Estimates, from a fitted model

For each compound: ML-estimated longitudinal sound velocity [km s⁻¹]; ML-estimated volume per atom [Å^3]
strontium diboride (SrB2): 7.2, 15.0
CsTe6Ir2: 3.0, 30
LuPt0.9Co0.1Sb: 4.1, 22